# Neural-network predictions for real and hypothetical materials (not first-principles results)

We ran ML-r2SCAN with hybrid band edges on a-BScO3 on top of Ge (remark: a learned potential made the glass; this method failed a lab check) and found that its electron barrier is 3.41 eV.
When As2TeS2 [No. 9] is calculated with ML-r2SCAN, the mean lattice thermal conductivity with one isotope of each element at 300 K by the Boltzmann equation in r2SCAN is 0.95 W/(m K).
We ran ML-r2SCAN+rVV10 on a Th(100) [Fm-3m]/BN(0001) [P63/mmc] junction (remark: this method failed a lab check) and found that its work of separation is 0.40 J/m².
We ran ML-r2SCAN on a (010)-oriented K3H5P4O14 surface [No. 15] (from the bulk band edges) and found that its ionization potential is 7.28 eV.
When a (111)-oriented CuCo3 surface [No. 221] is calculated with ML-RPBE, the adsorption energy of O by RPBE is 0.03 eV.
We ran ML-r2SCAN+rVV10 with HSE06 band edges on Ti2GaN(0001) [P63/mmc] on a HfZrO4(001) [P21] [ferroelectric hafnia (100)] substrate (remark: this method failed a lab check) and found that its electron barrier is 1.05 eV.
When the interface of SrSnxGe1−xO3 (x = 0.75) with KTaO3 on KNbO3(001) is calculated with an ML model of a dielectric-dependent hybrid + spin-orbit coupling (remark: this method failed a lab check), the electron barrier from the first layer into the second is -0.03 eV.
When amorphous Mg–W–Y–O (17.6 at.% Mg, 13.8 at.% W, 3.9 at.% Y and 64.7 at.% O) is calculated with ML-r2SCAN (remark: a learned potential made the glass), the static dielectric constant is 11.8.
When Pb(111) on MgGa2O4(001) (spinel structure) is calculated with ML-r2SCAN+rVV10 with HSE06 band edges, the electron barrier is 1.31 eV.
When a (10-12)-oriented La2MgPd3Be12 surface [No. 191] is calculated with ML-r2SCAN, the surface energy is 1.66 J/m2.
We ran ML-r2SCAN+rVV10 with HSE06 band edges on Ibam SiS2(100) on R-3m NiCl2(0001) and found that its valence offset (film less substrate) is 1.19 eV.
We ran ML-r2SCAN with hybrid band edges on amorphous GaNbO4 on monolayer MoS2 (remark: a learned potential made the glass; this method failed a lab check) and found that its electron barrier is 0.92 eV.
When Rb2SrMgBi2 [No. 26] is calculated with ML-r2SCAN and r2SCAN+rVV10, the electronic permittivity is 8.8.
We ran ML-HSE06 on Pr3IO7 [No. 20] (remark: 4f levels left out) and found that its predicted band gap is 3.14 eV.
When MgGa2O4 [Imma] is calculated with ML-GW (G0W0@r2SCAN), the predicted band gap is 5.37 eV.
When an AuSn4(010) [Ccce]/InI(010) [Cmcm] junction is calculated with ML-r2SCAN+rVV10 (remark: this method failed a lab check), the work of separation is 0.40 J/m².
We ran ML-r2SCAN+rVV10 on a (0001)-oriented Sb3Sc3Mo2S13 surface [No. 149] and found that its surface energy is 0.12 J/m2.
We ran ML-r2SCAN+rVV10 on Sr3Al3N5 [No. 2] and found that its formation energy is -1.35 eV/atom.
We ran ML-HSE06 on Cu at an interstitial site in BaTe [No. 225] (remark: further charges may be stable) and found that its transition level above valence band (+1/0) is 2.15 eV.
When TaRu on Si(110) is calculated with ML-r2SCAN, the interface energy is -0.08 J/m².
When the Ni_Si + Si_Ni antisite pair in CaNi9Si2 [No. 141] (charge: 0) is calculated with ML-r2SCAN, the energy to exchange two nearby atoms is 1.13 eV.
When Ba3Ra3Sr2Si4O16 [No. 15] is calculated with ML-r2SCAN and HSE06, the static dielectric constant is 15.6.
We ran ML-r2SCAN on Sr4Zn8In4RhAu3 [I4mm] and found that its formation energy is -0.44 eV/atom.
When amorphous Si–Y–Na–O (16.9 at.% Si, 15.7 at.% Y, 6.7 at.% Na and 60.7 at.% O) is calculated with ML-r2SCAN+rVV10 (remark: a learned potential made the glass), the Young's modulus is 82 GPa.